compound, symmetry, method, net moment [μB/atom]
RaPa2S6, P31c, ML-r²SCAN+rVV10, 0.00
Sr2TaSeO6, P2_1/m, ML-r²SCAN+U, 0.00
CaMgGaNbO6, Pc, ML-DFT (r2SCAN), 0.00
Sc3MnRh4, P4/mmm, ML-DFT (r2SCAN), 0.61